# ML estimates for known or invented materials (not first-principles results)

When Os(0001) on SiC(11−20) (4H structure) is calculated with ML-r2SCAN+rVV10 with HSE06 band edges, the electron barrier is 1.68 eV. We ran ML-r2SCAN+rVV10 with HSE06 band edges on Zn(0001) on Zr-ended CaZrO3(010) (orthorhombic perovskite structure) and found that its electron barrier is 2.07 eV. We ran ML-r2SCAN+rVV10 with HSE06 band edges on the K-terminated KMgF3(001)/Pd(111) interface and found that its electron barrier is 5.92 eV. When CuAu(101) on BiOCl(001) (matlockite structure) is calculated with ML-r2SCAN+rVV10 with HSE06 band edges, the electron barrier is 0.08 eV. When the MgO(110)/AgMg(110) interface is calculated with ML-r2SCAN+rVV10 with HSE06 band edges, the electron barrier is 2.72 eV. When the GaN(10−10)/TiN(001) interface is calculated with ML-r2SCAN+rVV10 with HSE06 band edges, the electron barrier is 0.82 eV. We ran ML-r2SCAN+rVV10 with HSE06 band edges on the LaScO3(010)/Au(001) interface and found that its electron barrier is 3.88 eV. We ran ML-r2SCAN+rVV10 with HSE06 band edges on the LaPO4(010)/Ag(001) interface and found that its electron barrier is 3.41 eV. We ran ML-r2SCAN+rVV10 with HSE06 band edges on the KBr(110)/Ag(111) interface and found that its electron barrier is 2.35 eV. We ran ML-r2SCAN+rVV10 with HSE06 band edges on the PbWO4(101)/Ta(110) interface and found that its electron barrier is 1.28 eV. We ran ML-r2SCAN+rVV10 with HSE06 band edges on the AlN(10−10)/Cu3Au(111) interface and found that its electron barrier is 3.20 eV. When the YTaO4(010)/Au(111) interface is calculated with ML-r2SCAN+rVV10 with HSE06 band edges, the electron barrier is 1.93 eV.